Machine-learning estimates, not calculations

[ML-predicted HSE06] rhombohedral LaAlO3, K substituting for Al immediately neighbouring Si occupying one Al site (remark: shallow levels aren't counted): transition level for +2/+1 relative to the VBM = 0.42 eV
[surrogate HSE06] 4H-SiC, +2 state of Zn on C moving with a neighbouring V_C: migration barrier = 4.28 eV
[ML-HSE06] monoclinic HfO2, complex of Na replacing a Hf atom and interstitial N: pair binding energy at total charge 0 = 3.12 eV
[ML-estimated HSE06] wurtzite GaN [P63mc], K_i-N_i complex: binding energy (positive if they attract) (Fermi level at mid-gap) = 0.05 eV
[estimated r2SCAN] wurtzite BeO, -2 state of S on interstitial sites: migration barrier = 2.39 eV
[estimated HSE06] β-Ga2O3, Mn_Ga substitutional defect and a single Ge atom replacing Ga side by side: complex binding energy, Ge_Ga(+1) + Mn_Ga(-1) → Ge_Ga–Mn_Ga(0) = 0.43 eV
[ML-estimated HSE06] monoclinic ZrO2 [P21/c], Sc-on-Zr substitution immediately neighbouring Cu at an interstitial site: fixed-charge binding energy for Sc_Zr(0) + Cu_i(+2) → Sc_Zr–Cu_i(+2) = 0.86 eV
[surrogate HSE06] wurtzite AlN [P63mc], complex of a N_Al substitution and interstitial Li (remark: shallow levels aren't counted): position of the +1/0 level above the VBM = 2.32 eV
[estimated HSE06] CuAu-I ordered InGaAs2, complex of a Re_Ga substitution and W on the Ga site, an ordered alloy: binding energy associated with Re_Ga(+1) + W_Ga(+1) → Re_Ga–W_Ga(+2) = -0.03 eV
[ML-HSE06] cubic GaAs, first-neighbour pair formed by Si occupying one Ga site and substitutional Se on the As site: reaction energy gain for Se_As(+1) + Si_Ga(+1) + 2 e⁻ → Se_As–Si_Ga(0) = -0.1 eV
[ML-predicted HSE06] sinoite (Si2N2O), La at a site normally held by Si next to a single P atom replacing N: pair binding energy (La_Si(-1) + P_N(0) → La_Si–P_N(-1)) = 0.12 eV
[ML-predicted HSE06] α-Al2O3, C_Al-I_O pair (remark: shallow levels aren't counted): transition level above valence band (0/-2) = 5.45 eV
[estimated HSE06] rutile GeO2 [P42/mnm], substitutional magnesium on the germanium sublattice paired with substitutional sodium on the germanium sublattice: stabilization energy of the pair in Mg_Ge(-2) + Na_Ge(-3) → Mg_Ge–Na_Ge(-5) = -2.2 eV
[ML-predicted HSE06] diamond-cubic Ge [Fd-3m], P occupying one Ge site with the Lu-on-Ge substitution as its nearest neighbour: binding energy in the neutral charge state = 1.62 eV
[ML-HSE06] bixbyite In2O3 [Ia-3], Fe substituting for In paired with a missing In atom: binding energy (positive if they attract) (Fe_In(0) + v_In(0) → Fe_In–v_In(0)) = 0.33 eV
[ML-predicted HSE06] rutile SnO2, one Te atom in place of a host O atom immediately neighbouring the S_O substitutional defect: binding energy of the 0 complex = 0.47 eV
[ML-predicted HSE06] bulk 2H-MoS2, interstitial F atom directly beside the Ga_Mo substitutional defect: defect-pair binding energy for Ga_Mo(0) + F_i(-1) → Ga_Mo–F_i(-1) = 0.38 eV
[ML-estimated HSE06] h-BN [P63/mmc], substitutional Br on the N site adjacent to a single In atom replacing B: binding energy (positive if they attract) (Fermi level at the valence band's top) = 0.47 eV
[ML-HSE06] A-type La2O3, one C atom in place of a host O atom next to the C-on-O substitution: fixed-charge binding energy (q = +4) = 3.34 eV
[surrogate HSE06] wurtzite ZnO, F_O-Ti_Zn pair: equilibrium binding energy at the conduction band's bottom = -0.71 eV
[ML-estimated r2SCAN] litharge-type SnO, Cr interstitial with charge +3: migration energy = 0.99 eV
[ML-estimated HSE06] zinc-blende CdTe, nearest-neighbor pair of a Fe interstitial and a Cu_i interstitial: stabilization energy of the pair in Cu_i(+1) + Fe_i(0) → Cu_i–Fe_i(+1) = 0.21 eV
[ML-predicted r2SCAN] GaSb, Hf_Ga + V_Ga complex carrying total charge +1, zinc-blende: migration enthalpy = 1.88 eV
[ML-HSE06] β-Si3N4 [P63/m], Sn at a site normally held by Si and one Zr atom in place of a host Si atom on neighbouring sites: binding energy (positive if they attract) (Fermi level at the valence band's top) = -0.09 eV